Machine-learned estimates follow: all values approximate what the named method would give, and none is a calculation or measurement. Some random noise has been added.

For Sn on Ti's site next to Te on O's site in rutile TiO2 (P42/mnm), the complex binding energy (neutral defects, positive means attraction) at the surrogate HSE06 hybrid DFT level of theory is about 0.7 eV.
The surrogate HSE06 hybrid DFT result for the binding energy (positive if they attract) (between neutral defects) of Sb on Sn's site next to interstitial Mo in alpha-SnO (P4/nmm) is 1.6 eV.
The binding energy (isolated defects minus complex) for neutral pair from neutral constituents for the complex formed by a Sr-for-Ti substitution and an interstitial Pd atom in rutile titanium dioxide (P4₂/mnm), according to surrogate HSE06 hybrid DFT, is 3.9 eV.
Going by surrogate HSE06 hybrid DFT, the binding energy E_b (isolated defects minus complex) for neutral defects for the Si_O–N_i center in α-stannous oxide (P4/nmm) should be 2.3 eV.
As for Br on O's site next to interstitial Pd in wurtzite ZnO (P63mc), the binding energy of the complex for neutral defects (positive if bound) with surrogate HSE06 hybrid DFT comes out at 0.2 eV.
Result for Sc on Hf's site next to interstitial Li in monoclinic HfO2 (P21/c), surrogate HSE06 hybrid DFT level, Eb for neutral pair from neutral constituents (isolated defects minus complex): 5.1 eV.
Turning to Be on Ga's site next to interstitial H in β-Ga2O3 (C2/m), the surrogate HSE06 hybrid DFT binding energy E$_{b}$ (neutral defects, isolated defects minus complex) amounts to 4.0 eV.
With the surrogate HSE06 hybrid DFT functional, the E_b (isolated defects minus complex) for neutral pair from neutral constituents for substitutional beryllium on the aluminum site adjacent to substitutional carbon on the arsenic site in B3 aluminum arsenide works out to 0.04 eV.
